Estimates, from a fitted model

Columns: ML-estimated shear modulus [GPa]; ML-estimated Debye temperature Θ_D [K]; ML-estimated highest phonon frequency [cm⁻¹]
NaGaF4 = 23.4 372 609
LuK4Te2Br15 = 6.2 123 219
CeGa3As4 = 38.5 292 267
Ba0.92Ni4Sb0.7Sn11.3 = 36.8 250 206
BaRbF3 = 17.4 245 288
TaTiV = 40.0 243 293
Ca4As6O19 = 64 544 796
Si0.99Al0.01O1.984H0.019 = 44.5 594 1247
Gd2GeMo2C3 = 83 375 730
Cr6AlGeC4 = 103 584 694
Bi2HfNi2Zn = 44.1 235 220
Au51Zr14 = 43.3 196 177
LaNi4.1Ti0.728Mn0.182 = 51 320 296
LiBr0.95Cl0.05 = 16.2 261 189
Lu2Sc3Pt18 = 93 281 218
Ta2Al = 99 339 404
NaCaF3 = 31.9 465 416
InFe = 42.1 284 241
Li1.9Si1.941B0.1O4.941 = 52 678 1194
Sc2O2(SO4) = 53 541 1168
Al7C3 = 92 748 692
rubidium copper trifluoride (RbCuF3) = 26.7 303 485
Bi1.1As0.9Te3 = 19.6 167 167
Ge0.8Co6.3Fe0.02W0.88 = 92 418 291